Estimates, from a fitted model

For each compound: ML-estimated static relative permittivity; ML-estimated band gap energy [eV]; ML-estimated incompressibility [GPa]; ML-estimated Debye θ [K]; ML-estimated enthalpy of formation [eV per atom]
Na12AgPb2BrO13 9.7 2.3 54 340 -1.38
TeO (tellurium(II) oxide) 21.3 2.2 33.5 220 -0.81
FeAs₁.₇₂Se₀.₂₈ 32.2 0.17 118 450 -0.29
YO0.14Se0.56H1.6 15.0 2.5 76 400 -1.38
BiGeNaO₄ 15.3 3.5 50.1 310 -1.75
BeNb₂Se₆ 16.6 0.8 37.7 220 -0.86
cubic MoO₆RbTa (Fd3̄m) 31.9 3.2 88 340 -2.51
Al₂Cl₆OPt 4.23 3.0 14.1 180 -1.61
Al₅As₅O₁₈Rb₄ 6.8 5.0 34.9 310 -2.39
tetragonal AgMoNdO₈W (I4₁/a) 13.0 3.1 94 290 -2.28
Bi₂KNbO₆ 55 3.0 59 290 -1.98
CaLa₂O₆Sn 19.8 4.4 134 430 -3.21
Ba₃O₁₀PTbTm₂ 17.7 5.2 125 390 -3.54
BGa₅O₉ 10.1 5.0 161 540 -2.32
Er4Fe3Si7O23 9.3 3.3 131 500 -3.13
monoclinic CrK₂O₆Te (P2₁/c) 12.1 2.0 105 480 -1.86